Q: What does ML-r²SCAN give for orthorhombic Al5 As1 Ru6 Sn3 Zr4 [Immm, No. 71]?
A: The average volume per atom is 17 A^3/atom.

Q: What does ML-r²SCAN give for monoclinic Co4 Ge6 Lu2 Nb2 Y3 [Cm, No. 8]?
A: The square root of the mean-square Fermi velocity is 1.9 ×10⁵ m/s.

Task: estimate the ML-r2SCAN+rVV10 shifted to the HSE06 gap result for tetragonal Am1 Br4 Mg2 [I4/mmm, No. 139].
Answer: refractive index for 589 nm light polarised parallel to the c-axis 2.1

Q: What does ML-r²SCAN give for triclinic In5 La2 Si5 Th3 [P1, No. 1]?
A: The B is 73 GPa.

Task: estimate the ML-r²SCAN result for orthorhombic Rh3 V1 Zr4 [Pmmm, No. 47].
Answer: imaginary part of the interband dielectric function at 3 eV 13

Q: What does ML-r²SCAN give for orthorhombic Cl1 O2 Pa1 [Cmcm, No. 63]?
A: The ΔE(VB1–VB2) is 0.08 eV.

Q: What does ML-r2SCAN+rVV10 with HSE06 band edges give for Be incorporated on the Sc sublattice in rhombohedral Sb3 Sc1 Te6 [R-3m, No. 166] (in the growth regime where the defect forms most readily) (remark: further charges may be stable)?
A: The defect formation energy at the valence band maximum (q = 0) is 1.0 eV.

Q: What does ML-DD-r2SCANH with spin-orbit coupling give for monoclinic Mo1 Na1 O6 V1 [Cc, No. 9]?
A: The DD-r²SCANH direct–fundamental gap difference Eg,dir − Eg is 0.05 eV.